Surrogate-model predictions

ML-estimated HSE06 run on monoclinic hafnium(IV) oxide, Ca–As defect pair (Ca_Hf–As_O) finished: pair binding energy (positive if bound) for (As_O-Ca_Hf) (q = +1) formed from As_O (q = +3) + Ca_Hf (q = -2) = 2.27 eV
estimated HSE06 run on 4H-SiC (space group P63mc), Si on C's site next to Zn on Si's site finished: pair binding energy (positive if bound) for (Si_C-Zn_Si) (q = +2) formed from Si_C (q = +1) + Zn_Si (q = +1) = 2.62 eV
estimated HSE06 run on beta-trisilicon tetranitride, K–I defect pair (K_Si–I_N) finished: pair binding energy (positive if bound) for Fermi energy at mid-gap = 3.8 eV
ML-estimated HSE06 run on α-quartz silicon(IV) oxide (space group P3₂21), F–Cu defect pair (Fᵢ–Cu_Si) finished: pair binding energy (positive if bound) for (Cu_Si-Fᵢ) (q = -2) formed from Cu_Si (q = -1) + Fᵢ (q = -1) = 0.31 eV
ML-estimated HSE06 run on zinc monoxide (ZnO), Li–As defect pair (Li_Zn–As_O) (remark: shallow levels aren't counted) finished: (+1/+2) thermodynamic transition level above the valence band edge = 1.01 eV
ML-predicted HSE06 run on h-BN (space group P6_3/mmc), Cu on the B site next to Be on the B site finished: pair binding energy (positive if bound) for (Be_B-Cu_B) (q = -1) formed from Be_B (q = -1) + Cu_B (q = 0) = 0.66 eV
estimated HSE06 run on zinc-blende GaP (space group F-43m), Sn on Ga's site next to interstitial vanadium (V, which isn't a vacancy) finished: pair binding energy (positive if bound) for (Sn_Ga-vanadiumᵢ) (q = +1) formed from Sn_Ga (q = +1) + vanadiumᵢ (q = 0) = 0.1 eV
ML-predicted r²SCAN run on zinc telluride (ZnTe), Wᵢ diffusion, q = +2 finished: migration barrier = 1.19 eV